A machine-learned model estimated all of the following values to approximate the stated functional; they are not calculations or measurements. Some random noise has been added.

For a system consisting of one Au atom in an interstitial position added to a vacancy decorated with two Al on adjacent substitutional sites in diamond-cubic Ge (Fd-3m), the ML-estimated hybrid DFT (HSE06) neutral-interstitial binding energy is 4.8 eV.
Based on ML-estimated DFT (r2SCAN), the segregation energy (negative when the best interface site is more stable than a site inside the semiconductor) for the Sc_i defect at the interface of Nb (bcc) on Si(110) (remark: an idealized interface) is estimated at -2.7 eV.
The relaxed adhesion energy (work per area to split the interface, minimized over which surface keeps the impurity) obtained with ML-estimated DFT (r2SCAN) for the Au(001)/W₂C(101) (ζ-Fe2N structure) interface with 5.9 atoms of C per square nanometre (remark: not checked against measurements) is 1.26 J m⁻².
If ML-estimated hybrid DFT (HSE06) is used for Ni on Si's site next to interstitial Fe in zinc-blende SiGe (F-43m, an ordered alloy), the resulting binding energy of the complex for neutral defects (positive if bound) is 1.5 eV.
Method: ML-estimated DFT (r2SCAN); property: interfacial segregation energy; structure: an interstitial vanadium atom at an interface site in the SrGe/Si(110) stack (remark: an idealized interface); value: -1.4 eV.
The short answer is that the ML-estimated hybrid DFT (HSE06) association energy (neutral pair from neutral constituents, positive means attraction) for Niᵢ–Cuᵢ in bromellite (BeO) is about 1.61 eV.
If ML-estimated hybrid DFT (HSE06) is used for a complex of a S monovacancy and a Zr interstitial defect (V_{S}–Zr_{i}) in 2H-tungsten disulfide (P63/mmc), the resulting association energy (positive if bound) for neutral defects is 2.46 eV.
What does ML-estimated hybrid DFT (HSE06) give for the E$_{b}$ (isolated defects minus complex) for neutral pair from neutral constituents of a barium–tellurium defect pair (BaGe–TeGe) in α-germanium? 2.2 eV.
ML-estimated DFT (r2SCAN) puts the impurity-modified work of separation for ReB₂(11-20) (rhenium diboride structure) coated with Ca(001), with H impurities at 3.6e14 cm⁻² at the boundary (remark: not checked against measurements) at 2.44 J m⁻².
According to ML-estimated hybrid DFT (HSE06), the binding energy (positive if they attract) (between neutral defects) for a fluorine-on-oxygen substitution neighboring a hydrogen-on-oxygen substitution in C-type yttrium oxide equals 2.3 eV.
Question: For a substitutional Ga atom at the boundary between Si(100) and a film of Nb₃Rh (remark: an idealized interface), what is the interfacial segregation energy in ML-estimated DFT (r2SCAN)? Answer: -1.3 eV.
In ML-estimated hybrid DFT (HSE06), the binding energy (positive if they attract) (between neutral defects) associated with the complex formed by the Cl interstitial and the H interstitial in cubic yttrium oxide (Ia-3) is 3.8 eV.
Our ML-estimated DFT (r2SCAN) estimate of the segregation energy per dopant atom for an extra Ta atom between lattice sites at the interface of Si(100) with an overlayer of Na (remark: an idealized interface) is about -1.6 eV.
In the case of the Al₃Sc(111)/Al-terminated V₂AlC(0001) (211 MAX structure) junction incorporating B at a coverage of 0.25 ML (remark: not checked against measurements), the relaxed separation work (lower of the values for leaving the impurity on the film or on the substrate) from ML-estimated DFT (r2SCAN) is about 2.3 J m⁻².
The ML-estimated hybrid DFT (HSE06) prediction for the interstitial trapping energy (energy before capture minus energy after, neutral charge states throughout) of the defect in α-Ge made by adding an extra Nb atom between lattice sites to the vacancy-centred Se3V cluster is 1.7 eV.
Applied to the defect in diamond-cubic germanium (Fd-3m, cubic) made by adding interstitial Co to the vacancy-centred InV cluster, ML-estimated hybrid DFT (HSE06) gives the interstitial binding energy (relative to the existing neutral cluster and a distant neutral interstitial, positive if bound) as about 2.8 eV.
